A fitted model's guesses for known or invented materials (not first-principles results):

Ag(001) on YF3(010) (β-YF3 structure) | ML-r²SCAN+rVV10 (remark: this method failed a lab check) | W_sep 0.38 J m-2
CaIn2C2 (P6_3/mmc) | ML-r²SCAN | bulk modulus K 93 GPa
NbNi3 (I4/mmm) | ML-r²SCAN | Drude plasma frequency 4.22 eV
SrO (110)/Pd (001) interface | ML-r²SCAN+rVV10 with HSE06 band edges | φBn 2.32 eV
W (Pm-3n), dilute Cu solute | ML-r²SCAN | solution energy relative to the elemental solute 1.23 eV
K3AlAs2 (P-1), substitutional zinc impurity at the arsenic site, in the growth that favours it most | ML-r²SCAN+rVV10 with HSE06 band edges (remark: further charges may be stable) | E_form (EF at midgap) 1.17 eV
crystalline Nb3TiN4 on amorphous Al2O3 with 4.5 O/nm² between them | ML-r²SCAN (remark: a learned potential made the glass) | unrelaxed work of adhesion 3.64 J m-2
PbClF (001)/InGaP2 (001) [zincblende (100)] stack | ML-r²SCAN+rVV10 with HSE06 band edges | band offset VBM(PbClF) − VBM(InGaP2) -2.95 eV
Co4ReN5 (I-4) | ML-HSE06 | estimated band gap 0.74 eV
CsKSbAsO6 (P-1) | ML-r²SCAN (remark: without LO-TO splitting) | highest optical phonon frequency at Γ 850 cm^-1
Ti (P63/mmc), dilute Co solute | ML-r²SCAN | solution energy relative to the elemental solute 0.61 eV
HfO2/BaLu interface | ML-r²SCAN (remark: a learned potential made the glass) | unrelaxed work of adhesion 2.74 J m-2
SiO2/TaMo interface | ML-r²SCAN (remark: a learned potential made the glass) | unrelaxed work of adhesion 2.15 J m-2
Sc/GaN (000-1) | ML-r²SCAN | interfacial energy γ -5.01 J m-2
Ag3Sn (001)/RbAlF4 (001) junction | ML-r²SCAN+rVV10 (remark: this method failed a lab check) | W_sep 0.18 J m-2
β-In0.25Ga1.75O3/β-AlGaO3 on β-Al0.5Ga1.5O3(−201) | an ML model of a dielectric-dependent hybrid + SOC (remark: this method failed a lab check) | band offset VBM(β-In0.25Ga1.75O3) − VBM(β-AlGaO3) 0.37 eV
CaMg2N2 (0001)/TmOI (001) junction, lattice match 2 | ML-r²SCAN+rVV10 (remark: this method failed a lab check) | W_sep 0.26 J m-2
amorphous Ge19Sb11Te11Se59 | ML-r²SCAN+D3 (remark: a learned potential made the glass) | formation energy -0.14 eV atom⁻¹
Mg3Fe2O6 (I4/mmm) | ML-PBEsol+U | static dielectric constant κ 19.1
Sr2BiInSe5 (Cmc2_1) | ML-HSE06 | ε_inf 7.47
V5GaC2 (Immm), (100) surface | ML-r²SCAN | E_surf 2.69 J m-2
VCoSi/CdZnTe2 (110) | ML-r²SCAN | interfacial energy γ 1.86 J m-2
ZrO2/crystalline ZrC interface | ML-r²SCAN (remark: a learned potential made the glass; this method failed a lab check) | effective metal work function 4.39 eV
Y5PdAl4 (P4/mmm), (001) slab | ML-r²SCAN | oxygen adsorption energy calculated with the r²SCAN functional -3.10 eV